Machine-learning estimates, not calculations

Task: estimate the ML-predicted HSE06 result for Sc replacing a Si atom next to Sc at a Si site in beta-Si3N4 [P63/m] (remark: shallow levels aren't counted).
Answer: energy of the -1/-2 transition above the valence band top 1.4 eV

Q: What does estimated HSE06 give for F at an interstitial site immediately neighbouring one Na atom in an interstitial position in baddeleyite (ZrO2)?
A: The binding energy (positive if they attract) (F_i(-1) + Na_i(+1) → F_i–Na_i(0)) is 0.64 eV.

Q: What does ML-predicted HSE06 give for an interstitial F atom immediately neighbouring Ge substituting for Zr in zircon (ZrSiO4)?
A: The pair binding energy for a Fermi level at mid-gap is 0.23 eV.

Task: estimate the surrogate HSE06 result for interstitial Lu diffusion in GeO2 [P3121] (α-quartz, charge +3).
Answer: hopping barrier for long-range diffusion 0.64 eV

Task: estimate the ML-estimated HSE06 result for Hf on Cu's site next to Na on Cu's site in cuprite (Cu2O).
Answer: association energy for Hf_Cu(+1) + Na_Cu(0) → Hf_Cu–Na_Cu(+1) 0.25 eV

Task: estimate the estimated r2SCAN result for Al in interstitial configuration, q = +1 in zinc-blende ZnS.
Answer: migration enthalpy 1.07 eV

Task: estimate the surrogate HSE06 result for interstitial H beside an In atom occupying a Hf site in o-HfO2 [Pca21].
Answer: association energy for In_Hf(0) + H_i(+1) → In_Hf–H_i(+1) 0.19 eV

Q: What does ML-predicted r2SCAN give for Bi in interstitial configuration with charge -1 in Ge (diamond-cubic)?
A: The migration barrier is 1.07 eV.